ML estimates for known or invented materials (not first-principles results).

a (0001)-oriented intermetallic CaRh₂Pt₃ surface (P6/mmm, no. 191) was studied in ML-DFT-PBEsol, where its surface energy equals 1.96 J/m2.
Within ML-DFT (r2SCAN), a (105)-oriented intermetallic Ni₂Pd₂In surface (I4/mmm, no. 139) is found to have a work function of 4.59 eV.
SiAs3 (R-3m) was studied in ML-r2SCAN+rVV10 (remark: without LO-TO splitting), where its highest zone-center phonon equals 401 cm-1.
Within ML-r2SCAN with HSE06's shift, a-HfO₂-SiO₂-GeO₂ (molar ratio 75:16:9) (remark: a learned potential made the glass; this method failed a lab check) is found to have an estimated Tauc gap of 5.55 eV.
Within ML-r2SCAN+rVV10 with HSE06 band edges, a film of LaMg₃(100) on ScAlN₂(010) [wurtzite (10-10)] (remark: this method failed a lab check) is found to have an electron barrier of 1.58 eV.
Within ML-hybrid DFT (HSE06), Ga–Si–O–N glass (34 at.% Ga, 7 at.% Si, 47.2 at.% O and 11.8 at.% N) (remark: a learned potential made the glass) is found to have an estimated gap with tail states of 3.53 eV.
Within ML-DFT (r2SCAN), Al₃O₅H (C2/c, no. 15) is found to have an electronic permittivity by r2SCAN of 2.98.
strontium zinc iron oxide (Sr₃ZnFe₃O₆) (Pm-3m, no. 221) was studied in ML-DFT (r2SCAN), where its estimated band gap equals 0.00 eV.
a-W₃₉S₂₉Sb₁₇Te₁₅ was studied in ML-r2SCAN+rVV10 (remark: a learned potential made the glass), where its formation energy equals -0.13 eV/atom.
The (100) surface of MgCO2 (I-42d) was studied in ML-r2SCAN+rVV10, where its ionization potential equals 6.33 eV.
Within ML-r2SCAN+rVV10, amorphous As48Zr39Li13 oxide (remark: a learned potential made the glass) is found to have a density of 4.51 g/cm³.
H vacancy in C10H15LiO2S (P-1) was studied in ML-hybrid DFT (HSE06) (remark: further charges may be stable), where its transition level above valence band (0/-1) equals 3.78 eV.